Approximate values: calculated results with some random noise added.

With the approximate hybrid DFT (HSE06) functional, the metastable (0/−) defect level above the top of the valence band for a vacancy of O next to a vacancy of Sn in rutile SnO2 (P42/mnm) (remark: v_O–v_Sn can rearrange into a lower defect) works out to about 2.1 eV.
For the metastable (6+/5+) defect level above the top of the valence band for C on O's site next to Nb on Hf's site in monoclinic HfO2 (P21/c) (remark: C_O–Nb_Hf(+5) may not be converged), the approximate DFT (r2SCAN) value is about 0.71 eV.
The metastable (2+/+) defect level above the top of the valence band that approximate hybrid DFT (HSE06) assigns to C on P's site next to a vacancy of In in zinc-blende InP (F-43m) (remark: C_P–v_In(+1) can rearrange into a lower defect; C_P–v_In can rearrange into a lower defect) is about 0.2 eV.
This section concerns the Al–vacancy complex (Al_{Zn}–V_{Te}) in ZnTe (remark: the host may rearrange around Al_Zn–v_Te(0); the host may rearrange around Al_Zn–v_Te(-1); Al_Zn–v_Te can rearrange into a lower defect), whose metastable (0/−) defect level above the top of the valence band in approximate DFT (r2SCAN) is 0.82 eV.
The approximate hybrid DFT (HSE06) functional places the metastable (+/0) defect level above the top of the valence band for the As–H complex (As_{Ga}–H_{i}) in GaAs at about 1.62 eV.
The approximate hybrid DFT (HSE06) metastable (−/2−) defect level above the top of the valence band for the Mg–vacancy complex (Mg_{Ga}–V_{Ga}) in GaAs (remark: Mg_Ga–v_Ga can rearrange into a lower defect) is about 0.5 eV.
Next is Ba on Hf's site next to interstitial Li in monoclinic HfO2 (P21/c), where approximate DFT (r2SCAN) puts the metastable (0/−) defect level above the top of the valence band at about 0.98 eV.
Using approximate DFT (r2SCAN), we find that the metastable (−/2−) defect level above the top of the valence band for the Nb–N complex (Nb_{Hf}–N_{i}) in monoclinic HfO2 (remark: Nb_Hf–N_i(-2) can rearrange into a lower defect; Nb_Hf–N_i can rearrange into a lower defect) is 1.99 eV.
In the case of the Ba–N complex (Ba_{Hf}–N_{O}) in m-HfO2, the metastable (−/2−) defect level above the top of the valence band from approximate hybrid DFT (HSE06) is 2.9 eV.
For the Sn–Li complex (Sn_{Hf}–Li_{i}) in m-HfO2, the metastable (0/−) defect level above the top of the valence band expected from approximate hybrid DFT (HSE06) is about 3.6 eV.
For the metastable (2+/+) defect level above the top of the valence band of C on P's site next to C on P's site in zinc-blende InP (F-43m), approximate hybrid DFT (HSE06) yields about 1.44 eV.
With exchange and correlation described by approximate hybrid DFT (HSE06), the metastable (0/−) defect level above the top of the valence band for the C–F complex (C_{Si}–F_{i}) in zinc blende SiGe (chemically ordered alloy) (remark: the host may rearrange around C_Si–F_i(0); C_Si–F_i(-1) can rearrange into a lower defect) is 0.34 eV.
The short answer is that the approximate hybrid DFT (HSE06) metastable (+/0) defect level above the top of the valence band for the C–La complex (C_{O}–La_{Al}) in sapphire (Al2O3) is 3.74 eV.
Question: For the N–Ti complex (N_{O}–Ti_{Hf}) in HfZrO4 (No. 7, chemically ordered alloy), what is the metastable (2+/+) defect level above the top of the valence band in approximate hybrid DFT (HSE06)? Answer: about 1.8 eV.
Estimated metastable (2−/3−) defect level above the top of the valence band for the F–vacancy complex (F_{O}–V_{Zr}) in monoclinic ZrO2 (No. 14) (remark: F_O–v_Zr can rearrange into a lower defect) (approximate DFT (r2SCAN)): about 1.0 eV.
